| Crystal | Space group | Theory | Highest polar longitudinal optical phonon frequency [cm⁻¹] |
|---|---|---|---|
| AgDyS₂O₈ | P4/ncc | ML-r2SCAN | 1261 |
| Ag3GaSe3 | R3c | ML-r2SCAN | 268 |
| Y₂SeS₂ | Immm | ML-r2SCAN and r2SCAN+rVV10 | 356 |
| BeAl₂Se₄ | Pnma | ML-r2SCAN and r2SCAN+rVV10 | 550 |